Approximate values: calculated results with some random noise added.

The approximate r2SCAN meta-GGA result for the minimum segregation energy of Pt in the Ni matrix (T = 550 K) is about -0.71 eV.
Estimated minimum segregation energy for N in the Rh matrix (T = 650 K) (approximate r2SCAN meta-GGA): about -1.36 eV.
The entry for Fe in the Pt matrix (T = 650 K) records the approximate r2SCAN meta-GGA minimum segregation energy as about -0.06 eV.
For a system consisting of S in the Ru matrix (T = 650 K), the approximate r2SCAN meta-GGA minimum segregation energy is -2.14 eV.
For the minimum segregation energy of Zn in the Au matrix (T = 450 K), approximate r2SCAN meta-GGA yields -0.5 eV.
Approximate r2SCAN meta-GGA minimum segregation energy for Cr in the Ni matrix (T = 650 K): 0.15 eV.
The approximate r2SCAN meta-GGA minimum segregation energy for Tc in Ag at 550 K is 0.1 eV.
Density functional theory with approximate r2SCAN meta-GGA puts the minimum segregation energy for In in the Ti matrix (T = 750 K) at about -0.18 eV.
For reference, the approximate r2SCAN meta-GGA minimum segregation energy for Ru in Al at 750 K is about -0.54 eV.
In the case of Nb in Ni at 900 K, the minimum segregation energy from approximate r2SCAN meta-GGA is about -1.2 eV.
Entry for C in the Cu matrix (T = 700 K): approximate r2SCAN meta-GGA minimum segregation energy = about -0.75 eV.
